Estimated by a model fitted to DFT

| formula | functional | remark | work of interfacial separation [J m-2] |
|---|---|---|---|
| CuInO2(01-12) (R-3m) on Ca4P2O(001) (I4/mmm) | estimated r²SCAN+rVV10 | - | 1.2 |
| RuAl(100) (Pm-3m) on CaMg2As2(10-11) (P-3m1) | estimated r²SCAN+rVV10 | this method failed a lab check: work of separation | 2.6 |